Machine-learning estimates, not calculations

MnSb(10-10) (P63/mmc) on a GeSe(100) (Pnma) substrate was studied in surrogate r²SCAN+rVV10 (remark: this method failed a lab check: work of separation), where its separation work equals 0.38 J m-2.

Within surrogate r²SCAN+rVV10, Fm-3m NiSi2(110) on Pnma La2TiO5(001) (remark: this method failed a lab check: work of separation) is found to have a separation work of 1.59 J m-2.

Within surrogate r²SCAN+rVV10, SrO2(001) (I4/mmm) on a Bi2Se3(0001) (R-3m) substrate is found to have a separation work of 0.31 J m-2.

Within surrogate r²SCAN+rVV10, LiPb(11-20) (R-3m) on a Bi12SiO20(110) (I23) substrate (remark: this method failed a lab check: work of separation) is found to have a separation work of 1.04 J m-2.

Within surrogate r²SCAN+rVV10, C2/c SrAl4O7(001) on P-4m2 CdZnTe2(100) [zincblende (110)] is found to have a separation work of 1.06 J m-2.

Cu3Au(111) on top of rutile-structured GeO2(101) was studied in surrogate r²SCAN+rVV10 (remark: this method failed a lab check: a work of adhesion's change between two substrates), where its ideal work of separation (W_sep) equals 1.36 J m-2.

Within surrogate r²SCAN+rVV10, BaAg2(011) (Imma) on an Al(111) (Fm-3m) substrate is found to have a separation work of 1.33 J m-2.

Within surrogate r²SCAN+rVV10, NbC(100) (Fm-3m) on a MgF2(100) (P42/mnm) substrate (remark: this method failed a lab check: work of separation) is found to have a separation work of 0.44 J m-2.

I4/mmm CaO2(001) on P3121 Te(10-10) was studied in surrogate r²SCAN+rVV10, where its separation work equals 0.27 J m-2.

Ag(111) (Fm-3m) on a CuInSe2(103) (I-42d) substrate was studied in surrogate r²SCAN+rVV10 (remark: this method failed a lab check: work of separation), where its separation work equals 1.24 J m-2.

Ac(100) (Fm-3m) on a Dy(10-10) (P63/mmc) substrate was studied in surrogate r²SCAN+rVV10, where its separation work equals 1.59 J m-2.

Within surrogate r²SCAN+rVV10, SrCl2(111) (Fm-3m) on a SrMg2Sb2(0001) (P-3m1) substrate is found to have a separation work of 0.58 J m-2.

Within surrogate r²SCAN+rVV10, LaRh(010) (Cmcm) on an In(101) (I4/mmm) substrate is found to have a separation work of 1.71 J m-2.

Within surrogate r²SCAN+rVV10, Cmcm BaPd(111) on Pnma Ca2Sn(001) (remark: this method failed a lab check: work of separation) is found to have a separation work of 1.06 J m-2.

Within surrogate r²SCAN+rVV10, Pd3Sn(100) (Pm-3m) on a SrHCl(001) (P4/nmm) substrate (remark: this method failed a lab check: work of separation) is found to have a separation work of 0.75 J m-2.

NbB(111) (Cmcm) on a Mg(10-11) (P63/mmc) substrate was studied in surrogate r²SCAN+rVV10, where its separation work equals 2.52 J m-2.

Within surrogate r²SCAN+rVV10, PdSi(011) (Pnma) on a RbSmS2(0001) (R-3m) substrate (remark: this method failed a lab check: work of separation) is found to have a separation work of 0.32 J m-2.

Ag(100) (Fm-3m) on a PaAs(100) (Fm-3m) substrate was studied in surrogate r²SCAN+rVV10, where its separation work equals 1.79 J m-2.

Within surrogate r²SCAN+rVV10, Pm-3m SrMnO3(110) on F-43m GaP(110) is found to have a separation work of 1.33 J m-2.

Within surrogate r²SCAN+rVV10, Au(110) (Fm-3m) on a MgAu(110) (Pm-3m) substrate is found to have a separation work of 2.38 J m-2.

P-3m1 Co2AlSi2(01-11) on P-421m BaTe3(001) was studied in surrogate r²SCAN+rVV10 (remark: this method failed a lab check: work of separation), where its separation work equals 1.27 J m-2.

Within surrogate r²SCAN+rVV10, RuSb2(110) (Pnnm) on a PbTe(100) (Fm-3m) substrate is found to have a separation work of 0.53 J m-2.

Within surrogate r²SCAN+rVV10, Os(0001) on top of LiTaO3(10−10) (remark: this method failed a lab check: a work of adhesion's change between two substrates) is found to have an ideal work of separation (W_sep) of 1.41 J m-2.

Within surrogate r²SCAN+rVV10, Au(100) (Fm-3m) on an YGe3(001) (Cmcm) substrate is found to have a separation work of 2.21 J m-2.